{"compound": "Ag4AlTb2Zn3", "space_group": "P-4m2, #115", "method": "ML-r²SCAN", "lowest Drude plasma frequency [eV]": 4.28}
{"compound": "YNiAl", "space_group": "C2/m", "method": "ML-r²SCAN", "lowest Drude plasma frequency [eV]": 2.84}